Provenance: each value below was estimated by a machine-learned model emulating the named method, and none was calculated or measured. Some random noise has been added.

The ML-predicted DFT-HSE06 functional places the trap binding energy (last interstitial only, all species neutral, positive if trapped) for a single As2V defect in Ge after capturing interstitial Ni at 2.84 eV.
This section concerns the Cu$_{Ge}$–Se$_{Ge}$ center in germanium, whose binding energy (positive if they attract) (between neutral defects) in ML-predicted DFT-HSE06 is 2.08 eV.
The value we adopt for the ML-predicted DFT-HSE06 association energy for neutral defects (energy released on pairing) of the Au_{Ge}–Sc_{Si} center in zinc-blende Si₀.₅Ge₀.₅ (ordered alloy phase) is about 1.2 eV.
The ML-predicted DFT-HSE06 data give the complex binding energy (> 0 is attractive) for neutral defects for the Be-Sc pair (Be(Si)–Sc(Si)) in zinc-blende Si0.5Ge0.5 (ordered alloy phase) as 0.7 eV.
In the case of the dopant-decorated vacancy Te4V in Ge (germanium) with an extra O atom between lattice sites attached, the interstitial trapping energy (energy before capture minus energy after, neutral charge states throughout) from ML-predicted DFT-HSE06 is about 0.11 eV.
Note on a nearest-neighbor Cr_Ge–Alᵢ pair in zinc blende SiGe (long-range-ordered alloy): association energy (positive = bound) for neutral pair from neutral constituents with ML-predicted DFT-HSE06 is about 2.4 eV.
Within ML-predicted DFT-HSE06, the complex binding energy for neutral pair from neutral constituents (energy cost of separating the pair) for a pair made of a B substitutional on Si and W at an interstitial site in zinc-blende SiGe (modeled as an ordered alloy) comes to 1.7 eV.
This section concerns a pair made of an interstitial platinum atom and vanadium at a substitutional site in diamond cubic Si (Fd-3m), whose pair binding energy for neutral pair from neutral constituents (positive means attraction) in ML-predicted DFT-HSE06 is 0.87 eV.
If ML-predicted DFT-HSE06 is used for Br substituting for Si next to Ag substituting for Ge in zincblende Si<sub>0.5</sub>Ge<sub>0.5</sub> (an ordered alloy), the resulting pair binding energy (neutral defects, positive if bound) is 2.25 eV.
In this work, the binding energy (positive if they attract) (between neutral defects) for Ta at a substitutional site next to interstitial Hf in Si at the ML-predicted DFT-HSE06 level is 1.8 eV.
Checked the ML-predicted DFT-HSE06 incremental interstitial binding energy for the complex formed when Hf at an interstitial site joins the vacancy-centred Be3V cluster in silicon-I (remark: all defects neutral) and got 3.00 eV.
Based on ML-predicted DFT-HSE06, the incremental binding energy (separate cluster and interstitial minus the combined complex, all neutral) for the defect in diamond cubic elemental silicon made by adding a single Ag interstitial to a vacancy with three Ge on neighbouring lattice sites is estimated at about 4.3 eV.
The ML-predicted DFT-HSE06 value of the pairing energy for neutral pair from neutral constituents (isolated defects minus complex) for interstitial Co next to interstitial Sc in diamond cubic Si (Fd-3m) is 1.3 eV.
Our ML-predicted DFT-HSE06 estimate of the binding energy of the complex for neutral defects (energy released on pairing) for a Ta–Nb defect pair (Ta_i–Nb_Si) in Si-I is about 2.2 eV.
Q: What is the ML-predicted DFT-HSE06 trapping energy (energy released when the neutral cluster binds one more neutral interstitial) for a single W interstitial attached to a vacancy decorated with two C on adjacent substitutional sites in elemental silicon (Si)? A: about 3.9 eV.
In the ML-predicted DFT-HSE06 description of the vacancy-Zr pair (V_{Ge}–Zr_{Si}) in zinc-blende Si0.5Ge0.5 (ordered alloy), the binding energy Eb (energy released on pairing) for neutral pair from neutral constituents is 2.65 eV.
We consider the Cu–N complex (Cu$_\text{Si}$–N$_\text{i}$) in diamond cubic Si, for which the ML-predicted DFT-HSE06 binding energy (positive if they attract) (between neutral defects) is 1.27 eV.
